ML-HSE06+SOC predicts that the In$_{0.5}$Al$_{0.5}$As$_{0.9375}$Sb$_{0.0625}$/In$_{0.25}$Al$_{0.75}$As$_{0.8125}$Sb$_{0.1875}$ heterojunction, strained to InP (001) (remark: this method failed a lab check) has a hole barrier from the first layer into the second of -0.03 eV.